Machine-learning estimates, not calculations

formula; system; functional; result
baddeleyite-type hafnium oxide; F–Ni defect pair (Fᵢ–Niᵢ); ML-estimated HSE06; Eb for Fᵢ× + Niᵢ•• ⇌ (Fᵢ-Niᵢ)•• (positive means attraction) 0.81 eV
zinc blende silicon carbide; Al–Al defect pair (Al_C–Al_Si); ML-HSE06; Eb for neutral defects (positive means attraction) 1.73 eV